Compound; Symmetry; System; Functional; Remark; Result
GdB6 in contact with InAlP2(001); -; -; ML-DFT (r2SCAN); -; interface energy 0.4 J/m²
YSeF; P4/nmm; (001) facet; ML-DFT (r2SCAN); -; ionization potential 6.7 eV
amorphous SiO2/HfO2 gate stack with 75% V–25% Y oxide dipole layer; -; -; ML-DFT (r2SCAN); "a learned potential made the glass; this method failed a lab check; the HfO2 is largely crystalline"; threshold shift -0.22 V
CaLaC4; I41/amd; -; ML-DFT (r2SCAN); -; plasma energy in r2SCAN 4.1 eV